Output of a DFT surrogate (not simulated directly).

Q: What does ML-DFT (r2SCAN) give for Cu1 Mg1 P4 (P4/mmm, #123)?
A: The predicted band-gap energy is 0.00 eV.

Q: What does ML-DFT (r2SCAN) give for Mo3 V4 (R-3m, #166)?
A: The predicted band-gap energy is 0.00 eV.

Q: What does ML-DFT (r2SCAN) give for Ir2 Mg1 Nd2 (Immm, #71) (remark: 4f levels left out)?
A: The predicted band-gap energy is 0.00 eV.

Task: estimate the ML-DFT (r2SCAN) result for Br4 Li2 Sr1 (Pnma, #62).
Answer: predicted band-gap energy 5.32 eV